These calculated values have been blurred a little, so none is exact.

In approximate r²SCAN (VASP, unrelaxed, k points: 2), the ΔSBH for electrons associated with As in a void on the film side of the a-Ti0.50(Si,Ge)0.50/Si0.5Ge0.5 interface (sample 17, site 3, coordinated by 3 Ti, 2 Ge and 2 Si) is 0.0 eV.
In approximate HSE06 (Ansatz, unrelaxed), the ΔSBH for electrons associated with P for Si in plane 3 (site 1, with 4 Si as neighbours) at a contact of amorphous Ti0.33Si0.67 on Si, sample 2 is -0.73 eV.
Q: What is the approximate r²SCAN (VASP, relaxed, spin orbit: False) ΔSBH for electrons for In for Si in plane 3 (site 4, with 4 Si as neighbours) at a contact of amorphous Ti0.50Si0.50 on Si, sample 8? A: about 0.63 eV.
The predicted ΔSBH for electrons for substitutional Se on Si site 8 of plane 5, with 4 Si nearest neighbors, in wide sample 1 of an amorphous Ti0.50Si0.50 contact to Si, using approximate r²SCAN (Ansatz, on VASP's structure, force limit: 0.01), is about -0.37 eV.
Applied to a-Pt0.50Si0.50/Si interface model 2 with P_Si in plane 2 (site 4, 4 Si in the first shell), approximate r²SCAN (VASP, unrelaxed) gives the ΔSBH for electrons as -0.53 eV.
Approximate HSE06 + spin-orbit coupling puts the ΔSBH for electrons for B for Si in plane 3 (site 2, with 4 Si as neighbours) at a contact of amorphous Ni0.50Si0.50 on Si, sample 1 at 0.47 eV.
Here the ΔSBH for electrons for the carbon dopant replacing germanium at film site 3, next to 1 Ni and 3 Ge atoms, in sample 1 of an amorphous Ni0.50Ge0.50 contact to germanium is given by approximate HSE06 + spin-orbit coupling as about -0.17 eV.
For Al in a void on the film side of the a-Ti0.50Si0.50/Si interface (wide sample 3, site 1, coordinated by 2 Ti and 6 Si), approximate r²SCAN (VASP, relaxed) gives the ΔSBH for electrons as -0.12 eV.
The ΔSBH for electrons that approximate r²SCAN (Ansatz, on VASP's structure, k points: 4) assigns to a-Ti0.50Si0.50/Si interface model 3 with As_Si in plane 4 (site 1, 4 Si in the first shell) is -0.2 eV.
Applied to In for Si in plane 1 (site 2, with 1 Ti, 1 Ge and 3 Si as neighbours) at a contact of amorphous Ti0.50(Si,Ge)0.50 on Si0.5Ge0.5, wide sample 9, approximate HSE06 + spin-orbit coupling gives the ΔSBH for electrons as 0.1 eV.
According to approximate HSE06 + spin-orbit coupling, the ΔSBH for electrons for Ga for Ge in the film (site 7, with 7 Ti and 1 Ge as neighbours) at a contact of amorphous Ti0.50Ge0.50 on Ge, sample 1 equals 0.04 eV.
According to approximate r²SCAN (Ansatz, unrelaxed), the ΔSBH for electrons for As for Ge in plane 2 (site 2, with 4 Ge as neighbours) at a contact of amorphous Ti0.50Ge0.50 on Ge, sample 1 equals -0.39 eV.
For Sn in a void of the film (site 1, with 1 Ti and 8 Si as neighbours) at a contact of amorphous Ti0.50Si0.50 on Si, sample 1, approximate r²SCAN (VASP, relaxed) gives the ΔSBH for electrons as about 0.06 eV.
Result for sample 9 of the contact of amorphous Ti0.50(Si,Ge)0.50 on Si0.5Ge0.5 with Ge replaced by In at plane 3, site 4 (2 Ge and 2 Si neighbours), approximate r²SCAN (VASP, relaxed, spin orbit: False) level, ΔSBH for electrons: 0.4 eV.
